* tetragonal TlCuZn₁₄S₁₆ (space group #115): ML-GW (G0W0@r2SCAN) predicted E_gap 1.32 eV
* Ta₀.₈Sn₀.₂O₁.₆ deposited on 4H-SiC: ML-r2SCAN with hybrid band edges (remark: a learned potential made the glass; this method failed a lab check) ΔEc (Ta₀.₈Sn₀.₂O₁.₆ relative to 4H-SiC) 0.12 eV
* orthorhombic cuprous ferrite (space group #53), (111) slab: ML-DFT-r2SCAN ionisation energy 5.02 eV
* orthorhombic Pd₆Zr₃O (space group #36), (130) slab: ML-DFT-r2SCAN surface energy γ 1.62 J m⁻²